Surrogate-model predictions

Crystal	Space group	Case	Functional	Result
monoclinic HfO2	P21/c	Sr substituting for Hf as a nearest neighbour of interstitial Ni	ML-HSE06	binding energy at E_F = mid-gap 0.88 eV
corundum (Al2O3)	-	Lu_Al substitution paired with an extra, interstitial Ni atom	surrogate HSE06	binding energy for Lu_Al(0) + Ni_i(+3) → Lu_Al–Ni_i(+3) 0.21 eV
4H-SiC	-	nearest-neighbour pair of one O atom in place of a host Si atom and Mg at a site normally held by Si	surrogate HSE06	binding energy (positive if they attract) (Fermi level at mid-gap) 1.48 eV